MgGa2SiN4 (space group I-42m), carbon substituting for silicon (C_Si), in the growth that favours it most by ML-r²SCAN with HSE06 band edges (remark: further charges may be stable) → defect formation energy at the valence band maximum (q = +1) 3.2 eV
Rh2PdIr6 (space group P-6m2) by ML-r²SCAN → g(EF) 1.2 per eV per atom